Properties predicted by machine learning for known or invented materials (not first-principles results):

At the ML-r2SCAN level, Hf5Si3 on CdTe(001) shows an interface energy of 0.5 J/m².